{"formula": "AlAg5S4", "sg": "Cc", "case": "absolute temperature 300 K", "xc": "ML-r2SCAN+rVV10", "phonon frequency below which 90% of the heat is carried [cm^-1]": 153}
{"formula": "MnHfO4", "sg": "C2/c", "case": "absolute temperature 300 K", "xc": "ML-r2SCAN+U", "phonon frequency below which 90% of the heat is carried [cm^-1]": 318}
{"formula": "Gd3Sb5Se12", "sg": "I-43m", "case": "absolute temperature 300 K", "xc": "ML-DFT-r2SCAN", "phonon frequency below which 90% of the heat is carried [cm^-1]": 85}
{"formula": "ZrHfZn2O6", "sg": "P2_1/c", "case": "absolute temperature 300 K", "xc": "ML-DFT-r2SCAN", "phonon frequency below which 90% of the heat is carried [cm^-1]": 218}
{"formula": "Cd5Te4Se", "sg": "R3m", "case": "at 300 K", "xc": "ML-r2SCAN+rVV10", "phonon frequency below which 90% of the heat is carried [cm^-1]": 58.3}
{"formula": "HfLa2SrO6", "sg": "P2_1/c", "case": "absolute temperature 300 K", "xc": "ML-DFT-r2SCAN", "phonon frequency below which 90% of the heat is carried [cm^-1]": 188}
{"formula": "X2-Dy2SiO5", "case": "absolute temperature 300 K", "xc": "ML-DFT-r2SCAN", "phonon frequency below which 90% of the heat is carried [cm^-1]": 152}
{"formula": "Mg2BaO3", "sg": "P4/mnc", "case": "absolute temperature 300 K", "xc": "ML-r2SCAN+rVV10", "phonon frequency below which 90% of the heat is carried [cm^-1]": 430}